Rough figures, taken from calculations and perturbed at random.

The entry for vanadium interstitial migration in ordered In0.5Ga0.5As (P-4m2, ordered zinc-blende, doubly positive, unpaired electrons: 3) records the approximate DFT-r2SCAN upper limit on E_mig for 3D diffusion as about 1.09 eV.
With exchange and correlation described by approximate DFT-r2SCAN, the upper limit on E_mig for 3D diffusion for O migration by the interstitial mechanism in Co (P63/mmc, hcp) is 1.18 eV.
Using approximate DFT-r2SCAN, we find that the upper limit on E_mig for 3D diffusion for Sc migration by the vacancy mechanism in TiO2 (I41/amd, anatase, on Ti's site, paired with a vacancy of Ti, charge -5) (remark: The guest and the vacancy have formal charges of one sign, so they may repel, and be kept together only by the definition) is about 2.40 eV.
Estimated diffusion barrier in the (0 1 0) plane (upper limit) for lithium interstitial migration in ordered Hf0.5Zr0.5O2 (Pc, ordered ferroelectric, singly positive) (approximate DFT-r2SCAN): about 1.83 eV.
The approximate DFT-r2SCAN value of the upper limit on E_mig for 3D diffusion for In migration by the interstitial mechanism in Ga2O3 (C2/m, β-phase, charge +3) (remark: In r2SCAN a form with the displaced host atom further from the guest, or the host further rearranged, lies up to 0.2 eV below the lowest compact form) is 1.80 eV.
Property: upper limit on E_mig for 3D diffusion; system: palladium interstitial migration in tin(IV) oxide (P4_2/mnm, rutile, doubly positive); approximate DFT-r2SCAN value: 1.6 eV.
Property: diffusion barrier in the (0 0 1) plane (upper limit); system: diffusion of oxygen-site chlorine via oxygen vacancies in aluminium oxide (C2/m, θ-phase, singly positive) (remark: At the highest saddle the closed shell isn't the lowest electronic state); approximate DFT-r2SCAN value: about 5.06 eV.
[approximate DFT-r2SCAN] The upper limit on E_mig for 3D diffusion for carbon interstitial migration in boron nitride (P6_3/mmc, hexagonal, doubly negative) is 2.28 eV.
For gold interstitial migration in carborundum (P6_3mc, 4H, singly negative), the upper limit on E_mig for 3D diffusion at the approximate DFT-r2SCAN level of theory is 2.3 eV.
